Compound	Space group	Method	non-SOC r2SCAN band gap [eV]
CaMgSi$_{2}$O$_{6}$ (calcium magnesium metasilicate)	R3, #146	ML-r²SCAN	5.96
Ca2 Mo1 N4 Sr1	P1, #1	ML-r²SCAN	2.60
As2 Mg1 Mo1	P6$_{3}$/mmc, #194	ML-r²SCAN	0.42
Li4 P3 Se4	P$\bar{1}$, #2	ML-r²SCAN	1.99